Rough figures, taken from calculations and perturbed at random.

With the approximate HSE06 + spin-orbit coupling functional, the change in electron Schottky barrier height for the boron impurity occupying silicon site 2 in plane 3, surrounded by 4 Si, at an amorphous Ti$_{0.33}$Si$_{0.67}$ contact on silicon (sample 3) works out to 0.60 eV.
The approximate r2SCAN (Ansatz, unrelaxed) result for the change in electron Schottky barrier height of the boron impurity occupying silicon site 1 in plane 3, surrounded by 4 Si, at an amorphous Ti$_{0.50}$Si$_{0.50}$ contact on silicon (sample 19) is 0.54 eV.
For sample 4 of the junction between amorphous Ti$_{0.50}$(Si,Ge)0.50 and the underlying Si$_{0.5}$Ge$_{0.5}$ with one B atom in an interstice of the film (site 3, coordination shell of 1 Ti, 2 Ge and 1 Si), the change in electron Schottky barrier height at the approximate r2SCAN (VASP, relaxed) level of theory is about 0.19 eV.
With approximate r2SCAN (VASP, unrelaxed, k points: 4), the change in electron Schottky barrier height for a-Ni$_{0.50}$(Si,Ge)0.50/Si$_{0.5}$Ge$_{0.5}$ interface model 3 with As_Ge in plane 3 (site 2, first shell of 3 Ge and 1 Si) is about -0.4 eV.
The approximate r2SCAN (Ansatz, on VASP's structure, force limit: 0.01, spin orbit: False) functional places the change in electron Schottky barrier height for Sn_Si at the a-Ti$_{0.50}$(Si,Ge)0.50/Si$_{0.5}$Ge$_{0.5}$ contact (sample 13, plane 3, site 1, neighbours: 1 Ge, 3 Si) at about -0.06 eV.
Result for sample 4 of the interface between amorphous Ti$_{0.62}$(Si,Ge)0.38 and the underlying Si$_{0.5}$Ge$_{0.5}$ with Al-for-Ge substitution in the film (site 6, adjacent to 7 Ti and 2 Si), approximate HSE06 (VASP, unrelaxed, k points: 2) level, change in electron Schottky barrier height: about 0.08 eV.
If approximate r2SCAN (VASP, relaxed) is used for Se_Si at the a-Ti$_{0.33}$(Si,Ge)0.67/Si$_{0.5}$Ge$_{0.5}$ contact (sample 3, plane 3, site 1, neighbours: 1 Ge, 3 Si), the resulting change in electron Schottky barrier height is -0.47 eV.
Question: For the arsenic impurity occupying silicon site 4 in plane 4, surrounded by 4 Si, at an amorphous Ti$_{0.50}$Si$_{0.50}$ contact on silicon (sample 26), what is the change in electron Schottky barrier height in approximate r2SCAN (Ansatz, unrelaxed, k points: 4)? Answer: about -0.4 eV.
As for In for Si in plane 1 (site 1, with 1 Ti and 4 Si as neighbours) at a contact of amorphous Ti0.50Si0.50 on Si, wide sample 10, the change in electron Schottky barrier height with approximate HSE06 (VASP, unrelaxed) comes out at about 0.04 eV.
With approximate r2SCAN (VASP, relaxed), the change in electron Schottky barrier height for the boron impurity occupying silicon site 1 in plane 4, surrounded by 4 Si, at an amorphous Ti$_{0.50}$Si$_{0.50}$ contact on silicon (sample 1) is 0.61 eV.
Going by approximate r2SCAN (VASP, relaxed, cutoff ev: 500), the change in electron Schottky barrier height for C in a film-side void at the a-Ti$_{0.50}$Si$_{0.50}$/Si interface (sample 4, site 2, neighbors: 1 Ti) should be 0.26 eV.
Within approximate r2SCAN (VASP, relaxed), the change in electron Schottky barrier height for Se for Ge in the film (site 11, with 4 Ti as neighbours) at a contact of amorphous Ti0.50(Si,Ge)0.50 on Si0.5Ge0.5, wide sample 9 comes to 0.02 eV.
The short answer is that the approximate r2SCAN (VASP, unrelaxed) change in electron Schottky barrier height for the Sb-doped a-Ti$_{0.50}$Si$_{0.50}$/Si contact (sample 3, dopant on Si site 4 in the film, coordination 7 Ti + 3 Si) is about -0.1 eV.
In the case of the boron impurity occupying silicon site 1 in plane 3, surrounded by 4 Si, at an amorphous Ti$_{0.50}$Si$_{0.50}$ contact on silicon (sample 16), the change in electron Schottky barrier height from approximate r2SCAN (Ansatz, unrelaxed) is about 0.4 eV.
Turning to the phosphorus impurity occupying silicon site 1 in plane 4, surrounded by 4 Si, at an amorphous Ti$_{0.50}$Si$_{0.50}$ contact on silicon (sample 14), the approximate HSE06 + spin-orbit coupling change in electron Schottky barrier height amounts to about -0.57 eV.
For Sb in a void of the film (site 3, with 4 Ti, 3 Ge and 3 Si as neighbours) at a contact of amorphous Ti0.50(Si,Ge)0.50 on Si0.5Ge0.5, sample 17, we find the approximate HSE06 + spin-orbit coupling change in electron Schottky barrier height to be about -0.20 eV.
Result for the Se-doped a-Ti$_{0.50}$Si$_{0.50}$/Si contact (sample 8, dopant on Si site 10 in the film, coordination 7 Ti + 2 Si), approximate r2SCAN (VASP, relaxed) level, change in electron Schottky barrier height: -0.1 eV.
